Estimated by a model fitted to DFT

wurtzite ZnO, Ag_Zn-V_Zn complex by ML-predicted HSE06 -> pair binding energy for a Fermi level at the valence band's top 0.58 eV
alpha-Al2O3 (R-3c), Cl_O-Li_Al complex by ML-estimated HSE06 -> binding energy for E_F pinned at the valence band's top 1.18 eV
wurtzite GaN, Y on Ga's site next to interstitial Ni by estimated HSE06 (remark: shallow levels aren't counted) -> thermodynamic charge transition level (+1/0) from the valence band 1.87 eV
monoclinic HfO2, first-neighbour pair formed by a single O atom replacing Hf and one H atom in an interstitial position by ML-predicted HSE06 -> binding energy of the pair in charge state +1 0.94 eV
HfZrO4 (Pc), nearest-neighbor pair of W at a Hf site and a Ge atom occupying a Hf site, an ordered alloy by ML-predicted HSE06 -> complex binding energy with E_F at the conduction band's bottom -0.81 eV
α-quartz SiO2, extra O atom between lattice sites immediately neighbouring the Br_O substitutional defect by ML-estimated HSE06 -> neutral-state association energy 4.15 eV
monoclinic ZrO2, Hf_Zr substitutional defect paired with the Ca-on-Zr substitution at nearest-neighbour distance by ML-estimated HSE06 (remark: shallow levels aren't counted) -> ε(0/-2) referenced to the valence band edge 1.26 eV
h-BN, Sr substituting for B beside B at a N site by estimated HSE06 -> energy released by the reaction B_N(+1) + Sr_B(+1) + h⁺ → B_N–Sr_B(+3) 4.45 eV
InGaZnO4 (P2/m), first-neighbour pair formed by interstitial In and the Ta_In substitutional defect, an ordered alloy by estimated HSE06 -> binding energy evaluated at the valence band's top -1.5 eV
diamond (C), nearest-neighbour pair of O occupying one C site and Fe at an interstitial site by estimated HSE06 -> stabilization energy of the pair in O_C(0) + Fe_i(0) → O_C–Fe_i(0) 4.48 eV
diamond-cubic Ge, arsenic substituting for germanium next to a zinc atom occupying a germanium site by ML-estimated HSE06 -> binding energy (positive if they attract) (As_Ge(+1) + Zn_Ge(-2) → As_Ge–Zn_Ge(-1)) 0.87 eV
zinc-blende InP, He_int carrying total charge 0 by ML-predicted HSE06 -> migration barrier 0.78 eV
SiC (F-43m), In_Si with a neighbouring V_Si [+1], 3C by ML-HSE06 -> migration enthalpy 7.21 eV
zircon, ZrSiO4, complex of the Cu_Zr substitutional defect and P substituting for Zr at nearest-neighbour separation by ML-HSE06 (remark: shallow levels aren't counted) -> transition level for -2/-4 relative to the VBM 5.36 eV
rhombohedral LaAlO3 (R-3c), complex of substitutional gallium on the aluminum sublattice and zirconium in place of one lanthanum atom by ML-predicted HSE06 -> binding energy (positive if they attract) (Ga_Al(0) + Zr_La(+1) → Ga_Al–Zr_La(+1)) 0.11 eV
bixbyite In2O3, complex of one Cl atom in place of a host O atom and Be substituting for In at nearest-neighbour separation by surrogate HSE06 (remark: shallow levels aren't counted) -> +2/+1 level, VBM-referenced 0.51 eV
bulk 2H-MoS2, P at a S site beside Li in place of one Mo atom by surrogate HSE06 -> pair binding energy for a Fermi level at mid-gap 0.51 eV
rutile TiO2, Re_Ti-Zn_Ti complex by ML-predicted HSE06 -> binding energy of the complex formed via Re_Ti(+3) + Zn_Ti(-2) → Re_Ti–Zn_Ti(+1) 0.62 eV
zinc-blende GaAs, Cr interstitial next to interstitial Ni by estimated HSE06 -> binding energy (Fermi level at the conduction band's bottom) 0.39 eV
rutile GeO2, Ca at a site normally held by Ge and the Cu_i defect on neighbouring sites by surrogate HSE06 -> binding energy with pair and constituents neutral 5.49 eV
zinc-blende ZnSe, C substituting for Zn directly beside the Mn_i defect by surrogate HSE06 (remark: shallow levels aren't counted) -> +3/+1 thermodynamic level (from VBM) 0.57 eV
β-Ga2O3, complex of a Mg_Ga substitution and an extra, interstitial N atom by ML-estimated HSE06 -> binding energy for Mg_Ga(-1) + N_i(0) → Mg_Ga–N_i(-1) 0.2 eV
hexagonal La2O3, first-neighbour pair formed by the C-on-O substitution and an extra K atom between lattice sites by surrogate HSE06 (remark: shallow levels aren't counted) -> +5/+3 ionization level above the VBM 2.8 eV
bixbyite Y2O3, Zn on the Y sublattice as a nearest neighbour of Si substituting for Y by ML-HSE06 -> binding energy (attraction positive) for Si_Y(+1) + Zn_Y(0) → Si_Y–Zn_Y(+1) 0.95 eV